Cs2Ru(NO)Cl5·2H2O [P21/c] / ML-r²SCAN / hole effective mass mh*: 24.4 m₀
TlScHfSe4 [Pnma] / ML-r²SCAN / hole effective mass mh*: 0.53 m₀